Machine-learning estimates, not calculations

Compound	Method	Remark	Work of separation [J/m²]
I41md NbP(103) on I41md NbAs(101)	ML-estimated r²SCAN+rVV10	-	2.37
Na(110) on ThO2(110) (fluorite structure)	ML-estimated r²SCAN+rVV10	this method failed a lab check: a work of adhesion's change between two substrates	0.53
C2/c CaAl4O7(100) on I41/amd GdVO4(110)	ML-estimated r²SCAN+rVV10	-	1.32
Immm Nb3B4(001) on Pmmn ruthenium diboride (100)	ML-estimated r²SCAN+rVV10	-	4.47
germanium dioxide (101) (rutile structure) with a nickel(111) overlayer	ML-estimated r²SCAN+rVV10	this method failed a lab check: a work of adhesion's change between two substrates	1.93
Pm-3m HoTl(110) on Pnma diniobium carbide (100)	ML-estimated r²SCAN+rVV10	-	3.11
R-3m Pt2Te3(0001) on P6_222 niobium digermanide (10-11)	ML-estimated r²SCAN+rVV10	-	1
P-31c Ti6O(10-10) on Fd-3m YIr2(111)	ML-estimated r²SCAN+rVV10	-	5.2
Hf-terminated hafnium diboride (0001) (aluminium diboride type) with a rhenium(0001) overlayer	ML-estimated r²SCAN+rVV10	this method has passed no lab check, and failed one on pairs that react	5.25
P6_3/mmc zinc(0001) on Pm-3m HoRh(111)	ML-estimated r²SCAN+rVV10	-	2.77
Pm-3m cobalt aluminide (110) on Pm-3m cesium lead bromide (110)	ML-estimated r²SCAN+rVV10	this method failed a lab check: work of separation	0.7
Cmc21 SrBi2Ta2O9(100) on Cmc21 Bi2GeO5(100)	ML-estimated r²SCAN+rVV10	-	2.59
Fm-3m lanthanum(100) on Fm-3m potassium bromide (110)	ML-estimated r²SCAN+rVV10	this method failed a lab check: work of separation	0.46
P63/mmc Ru(0001) on P63/mmc Cr2AlC(0001)	ML-estimated r²SCAN+rVV10	-	5.97
magnesium aluminate (001) (spinel type) with a sodium(110) overlayer	ML-estimated r²SCAN+rVV10	this method failed a lab check: a work of adhesion's change between two substrates	0.41
molybdenum trioxide (100) (molybdite type) with a Pt3Sn(111) overlayer	ML-estimated r²SCAN+rVV10	this method failed a lab check: a work of adhesion's change between two substrates	0.72
Hf(0001) on Ta2C(01−12) (anti-CdI2 structure)	ML-estimated r²SCAN+rVV10	this method has passed no lab check, and failed one on pairs that react	4.01
P-6m2 NbN(10-11) on Cmcm TaB(111)	ML-estimated r²SCAN+rVV10	-	4.4
Pm-3m ErMg(110) on P4/mmm MnIr(101)	ML-estimated r²SCAN+rVV10	-	3.28
P6/mmm CoSn(10-10) on Fm-3m PbS(111)	ML-estimated r²SCAN+rVV10	this method failed a lab check: work of separation	0.89
germanium dioxide (101) (rutile structure) with a gold(001) overlayer	ML-estimated r²SCAN+rVV10	this method failed a lab check: a work of adhesion's change between two substrates	0.89
P4/nmm TaMoN(001) on I4/mcm pentavanadium trisilicide (100)	ML-estimated r²SCAN+rVV10	-	2.93
Pmmn ruthenium diboride (001) on Im-3m tantalum(100)	ML-estimated r²SCAN+rVV10	-	4.53
P4_2/mnm titanium dioxide (100) on F-43m silicon carbide (110)	ML-estimated r²SCAN+rVV10	-	1.6
I4/m Ti5Se4(110) on I4/mmm indium(001)	ML-estimated r²SCAN+rVV10	-	0.85
Pm-3n trimolybdenum silicide (110) on I4/mcm diiron boride (101)	ML-estimated r²SCAN+rVV10	-	4.85
P-3m1 tantalum hemicarbide (01-11) on Pbcn dimolybdenum carbide (101)	ML-estimated r²SCAN+rVV10	-	4.31
P6_3/mmc Pt2Si3(0001) on P-3m1 lanthanum oxide (0001)	ML-estimated r²SCAN+rVV10	this method failed a lab check: work of separation	1.99
R-3m HgIn(10-14) on I-42m Cu2CdSiTe4(103)	ML-estimated r²SCAN+rVV10	this method failed a lab check: work of separation	0.87
Fm-3m cobalt disilicide (110) on P4/mbm Mo3B2(100)	ML-estimated r²SCAN+rVV10	-	4.24
Fm-3m lanthanum dihydride (111) on I4/mmm zirconium dihydride (112)	ML-estimated r²SCAN+rVV10	-	1.72
P-6m2 LiPd(10-10) on Pm-3m scandium trialuminide (100)	ML-estimated r²SCAN+rVV10	-	3.55